Machine-learning estimates, not calculations

## platinum(110)/barium oxide (100) interface
ML-estimated r2SCAN+rVV10 results
remark: this method failed a lab check: work of separation
work of separation: 1.92 J/m²